Estimates, from a fitted model

Columns: ML-estimated band gap [eV]; ML-estimated thermal conductivity [W/(m K)]; ML-estimated shear modulus [GPa]; ML-estimated Debye temperature Θ_D [kelvins]; ML-estimated melting temperature [K]
Pb3AsSe4Br = 1.28 0.421 14.5 150 880
Sn0.91Cu0.09S2 = 1.58 2.29 20.0 240 980
KRhO2 = 1.85 7.6 63 440 1600
CsCuHfSe3 = 1.07 0.72 20.7 180 1400
As3Cs2S6 = 2.37 0.93 7.3 150 670
LiSrBr3 = 6.51 0.66 12.5 190 810
F2 = 6.13 2.33 3.52 160 78
AgGa(SeO3)2 = 4.07 1.45 26.4 300 900
Tl4Zn0.8Mn0.2I6 = 2.80 0.316 7.0 100 640
BaBF5 = 10.55 2.18 21.2 300 780
Mg0.2Cu0.8O = 1.30 5.4 55 430 1500
CuC0.2In0.8SNI0.01 = 1.54 3.24 30.1 280 1100
K0.99Rb0.01TiAsO5 = 3.22 2.37 42.2 450 1300
orthorhombic Ho4Se3S4 (Amm2, No. 38) = 1.52 2.07 31.5 240 1700
tetragonal Na3MoBrO4 (P4/nmm, No. 129) = 4.46 1.69 17.0 290 1000
Co0.1V1.9WO6 = 1.23 5.5 88 500 2000
BiSbYO4N = 2.18 1.47 33.5 280 1300
orthorhombic YbYO3 (Pnma, No. 62) = 4.35 3.75 75 440 2600
CeKTe4 = 0.95 0.93 14.7 160 1200
K4Ag4Sb19 = 0.63 4.82 11.2 160 720
AgCd2AlS4 = 2.56 1.16 19.0 240 1400
K3Ag4S4 = 1.94 0.84 16.1 220 1100
Sr0.92Sn0.08Ga2Te4 = 1.02 0.94 15.4 180 1100
K3Sb0.73As0.27 = 0.97 0.88 6.8 180 1000